hexagonal ScPdBi(11-21) slab (space group P-62m, #189) by ML-RPBE → RPBE-calculated oxygen adsorption energy ΔE_O* -1.68 eV
trigonal LaMnSe3(10-11) slab (space group P-3m1, #164) by an ML model of the study of adsorption in HSE06+D4 (starting from r2SCAN's structures) → ΔE_ads of C (HSE06-D4) 4.18 eV
monoclinic Sr12Mg2ZrAs8Te4(100) slab (space group P2, #3) by an ML model of the study of adsorption in HSE06+D4 (starting from r2SCAN's structures) → ΔE_ads of H (HSE06-D4) 0.21 eV
In10Ga3Sb3S10 (space group P3), (0001) surface by ML-RPBE → RPBE-calculated oxygen adsorption energy ΔE_O* 1.08 eV